# Values estimated by a neural network for possibly hypothetical materials (not first-principles results)

Sn migration by the vacancy mechanism in CaSnGe (space group Cmcm) (path: the easiest) was studied in ML-r2SCAN on a learned potential's paths, where its migration barrier E$_{m}$ equals 0.49 eV.
Within ML-r²SCAN, orthorhombic CoBiAsSeS (space group Ibam) (remark: without LO-TO splitting) is found to have a highest Γ-point phonon frequency of 335 cm⁻¹.
LiMn2Ni9 (space group P4/mmm) was studied in ML-r²SCAN, where its estimated VBM–CBM gap equals 0.00 eV.
monolayer InSe on Tl(0001) was studied in ML-r2SCAN+rVV10, where its unrelaxed work of adhesion equals 0.40 J/m2.
the InP$_{0.8125}$As$_{0.1875}$–Mg$_{0.0625}$Zn$_{0.9375}$Se heterointerface on Zn$_{0.52}$Cd$_{0.48}$Se(001) was studied in ML-HSE06 + spin-orbit coupling (remark: this method failed a lab check), where its hole barrier from InAs$_{0.1875}$P$_{0.8125}$ into Zn$_{0.9375}$Mg$_{0.0625}$Se equals 0.51 eV.
hexagonal ScMoC$_{2}$ (space group P6$_{3}$/mmc) was studied in ML-r²SCAN, where its ħω_p equals 4.20 eV.
A V$_{\mathrm{S}}^{0}$ center in rhombohedral In$_{7}$S$_{10}$ (space group R32) (S-rich growth conditions) was studied in ML-r²SCAN, where its formation energy equals 1.38 eV.
rhombohedral GdTiNbSn$_{2}$B$_{3}$ (space group R$\bar{3}$m) was studied in ML-r²SCAN, where its estimated VBM–CBM gap equals 0.00 eV.